According to ML-r2SCAN+U, the Ge₂RuO₆ (100) surface in #15 has an ionization energy of 6.82 eV.
According to ML-r2SCAN, the Hf₂CdCaO₆ (021) surface in #11 has an ionization energy of 6.00 eV.
At the ML-r2SCAN level, the Sr₂TeSe (112) surface in #115 shows an ionization energy of 4.76 eV.
At the ML-r2SCAN level, the Sc₂TeH₈C₆O₆ (010) surface in #2 shows an ionization energy of 5.69 eV.
According to ML-r2SCAN+rVV10, the Au₂BaGeTe₂Se₂ (001) surface in #5 has an ionization energy of 5.17 eV.
According to ML-r2SCAN, the C₂₆H₄₀P₂ (2-10) surface in #2 has an ionization energy of 4.83 eV.
According to ML-r2SCAN+rVV10, the SrNpP₂O₈ (110) surface in #64 has an ionization energy of 5.80 eV.
At the ML-r2SCAN level, the (2-1-112) surface of Cr6VO12 in R-3 shows an ionization energy of 5.50 eV.
According to ML-r2SCAN, the (111) surface of AgAlTi2O6 in P21/m has an ionization energy of 6.35 eV.
According to ML-r2SCAN, the Ta₁₂NdLa₃O₃₆ (010) surface in #8 (remark: 4f levels left out) has an ionization energy of 6.73 eV.
According to ML-r2SCAN+rVV10, the VK₂SbSeS₄ (101) surface in #62 has an ionization energy of 4.97 eV.
According to ML-r2SCAN, the ZrBi₃O₅N (110) surface in #36 has an ionization energy of 5.19 eV.
At the ML-r2SCAN+D4 level, the VO₃H (001) surface in #2 shows an ionization energy of 7.88 eV.
According to ML-r2SCAN+rVV10, the PtMgS₂Cl₂ (001) surface in #10 has an ionization energy of 6.95 eV.
At the ML-r2SCAN level, the BiAgSe₂ (001) surface in #115 shows an ionization energy of 5.31 eV.
According to ML-r2SCAN, the Sc₂TeO₆ (111) surface in #38 has an ionization energy of 7.18 eV.
According to ML-r2SCAN, the Cu₃TmS₃ (0001) surface in #148 (remark: 4f levels left out) has an ionization energy of 4.93 eV.
According to ML-r2SCAN+rVV10, the (102) surface of BeAl2Se4 in I-42m has an ionization energy of 6.29 eV.
At the ML-r2SCAN+rVV10 level, the (001) surface of La2OTe2 in P4/nmm shows an ionization energy of 5.65 eV.
According to ML-r2SCAN, the (210) surface of Tl3ScF6 in Fm-3m has an ionization energy of 6.27 eV.
At the ML-r2SCAN level, the TaLiB₂O₆ (210) surface in #31 shows an ionization energy of 7.39 eV.
At the ML-r2SCAN level, the AgSbO₃ (021) surface in #64 shows an ionization energy of 6.03 eV.
According to ML-r2SCAN+rVV10, the (010) surface of FrAgCdS2 in Cccm has an ionization energy of 3.37 eV.
According to ML-PBEsol, the Al₂Ge₃N₄ (001) surface in #11 has an ionization energy of 4.81 eV.
At the ML-r2SCAN level, the CdSnSb₂Te₅ (011) surface in #63 shows an ionization energy of 4.91 eV.
According to ML-r2SCAN, the Np₃KCs₂O₁₂ (01-18) surface in #166 has an ionization energy of 5.68 eV.
At the ML-r2SCAN+rVV10 level, the Y₄Ba₃O₉ (10-10) surface in #146 shows an ionization energy of 4.10 eV.
At the ML-r2SCAN level, the (0001) surface of Rb4Al3ZnP5 in R-3m shows an ionization energy of 1.48 eV.
At the ML-r2SCAN level, the (100) surface of FeAlO3 in Pna21 shows an ionization energy of 6.05 eV.
According to ML-r2SCAN, the (100) surface of ScSbSe3 in Pnma has an ionization energy of 5.53 eV.
At the ML-r2SCAN+U level, the Nb₂Sn₂O₇ (10-1) surface in #13 shows an ionization energy of 5.78 eV.
According to ML-r2SCAN+rVV10, the In₂Ca₅As₆ (111) surface in #55 has an ionization energy of 3.72 eV.